Task: estimate the ML-r²SCAN, against HSE06's band edges result for an Ag-for-Al substitution (AgAl) in AlInP2 (space group P-4m2).
Answer: defect's deepest level, from the nearer band edge 0.97 eV